{"formula": "Mg4Fe3SiSn2Ir2", "sg": "P-6m2", "xc": "ML-r²SCAN", "intensity reflection coefficient at 650 nm [%]": 55}
{"formula": "YIn2", "sg": "Fd-3m", "xc": "ML-r²SCAN", "intensity reflection coefficient at 650 nm [%]": 61}